# Approximate values from a learned model for possibly hypothetical materials (not simulated directly)

Formula; Symmetry; Functional; θCW [K]
zinc calcium iron oxide ZnCaFeO4; I4mm; ML-r2SCAN; 627
aluminum vanadium oxide AlVO3; C2/c; ML-r2SCAN; -43